Estimated by a model fitted to DFT

estimated r2SCAN+rVV10 predicts that Fm-3m Yb(111) on I4/mmm MoSi2(101) has a work of separation (WoS) of 2.61 J m-2.
estimated r2SCAN+rVV10 gives Pm-3m TbMg(111) on P4/mmm FePt(101) a work of separation (WoS) of 3.15 J m-2.
estimated r2SCAN+rVV10 gives In(001) on a SmSF(001) substrate (remark: this method failed a lab check: work of separation) a work of separation (WoS) of 0.63 J m-2.
estimated r2SCAN+rVV10 gives P42/nmc ZrO2(001) on Pm-3m K3AuO(100) a work of separation (WoS) of 0.66 J m-2.
estimated r2SCAN+rVV10 predicts that Ac(111) on a Cu$_{6}$Sn$_{5}$(100) substrate has a work of separation (WoS) of 2.1 J m-2.
estimated r2SCAN+rVV10 predicts that Pm-3m ThRh3(100) on Pm-3m ZrIr3(100) has a work of separation (WoS) of 6.33 J m-2.
estimated r2SCAN+rVV10 predicts that Ti$_{5}$Si$_{4}$(001) on a BaMg$_{2}$Bi$_{2}$(10$\bar{1}$1) substrate (remark: this method failed a lab check: work of separation) has a work of separation (WoS) of 1.32 J m-2.
estimated r2SCAN+rVV10 predicts that Co$_{2}$FeSi(100) on a Th$_{3}$N$_{4}$(0001) substrate (remark: this method failed a lab check: work of separation) has a work of separation (WoS) of 2.58 J m-2.
estimated r2SCAN+rVV10 predicts that δ-NbN(100) on a Li$_{2}$AgSb(100) substrate (remark: this method failed a lab check: work of separation) has a work of separation (WoS) of 1.05 J m-2.
estimated r2SCAN+rVV10 predicts that P-6m2 MoP(0001) on I4/mmm ZrAl3(001) has a work of separation (WoS) of 4.88 J m-2.
estimated r2SCAN+rVV10 gives R3m GeTe(11-20) on Fm-3m RbH(110) a work of separation (WoS) of 0.76 J m-2.
estimated r2SCAN+rVV10 predicts that Ti$_{3}$Al(0001) on a NiSb$_{2}$(010) substrate has a work of separation (WoS) of 2.48 J m-2.
estimated r2SCAN+rVV10 gives SrHfO$_{3}$(010) on a LiZnP(110) substrate a work of separation (WoS) of 1.09 J m-2.
estimated r2SCAN+rVV10 predicts that YMg(110) on a tetragonal PbTiO$_{3}$(100) substrate (remark: this method failed a lab check: work of separation) has a work of separation (WoS) of 2.46 J m-2.
estimated r2SCAN+rVV10 gives P4/mmm MnPt(110) on R-3c Al2O3(0001) (remark: this method failed a lab check: work of separation) a work of separation (WoS) of 1.7 J m-2.
estimated r2SCAN+rVV10 predicts that Pt3Sn(111) on NbN(001) (rock salt structure) (remark: this method has passed no lab check, and failed one on pairs that react) has an interfacial cleavage energy of 2.41 J m-2.
estimated r2SCAN+rVV10 predicts that P63/mmc Zr(10-10) on Fm-3m HoAs(100) has a work of separation (WoS) of 2.23 J m-2.
estimated r2SCAN+rVV10 gives TmTl(111) on a MgAu(111) substrate a work of separation (WoS) of 2.22 J m-2.
estimated r2SCAN+rVV10 predicts that V$_{2}$C(010) on a Co$_{2}$B(101) substrate has a work of separation (WoS) of 4.97 J m-2.
estimated r2SCAN+rVV10 predicts that Cmcm ZrTe5(010) on P63/mmc YSF(0001) (remark: this method failed a lab check: work of separation) has a work of separation (WoS) of 0.26 J m-2.
estimated r2SCAN+rVV10 predicts that Mg(0001) bonded to SrO-terminated SrTiO$_{3}$(001) (remark: this method failed a lab check: a work of adhesion's change between two substrates) has an interfacial cleavage energy of 0.68 J m-2.
estimated r2SCAN+rVV10 predicts that Ir$_{3}$Ge$_{7}$(100) on a cubic CdS(100) substrate (remark: this method failed a lab check: work of separation) has a work of separation (WoS) of 1.45 J m-2.
estimated r2SCAN+rVV10 gives TbHg(100) on a Pt(111) substrate a work of separation (WoS) of 4.76 J m-2.
estimated r2SCAN+rVV10 gives TiSi$_{2}$(001) (Cmcm) on an Y$_{2}$C$_{3}$(110) substrate a work of separation (WoS) of 2.28 J m-2.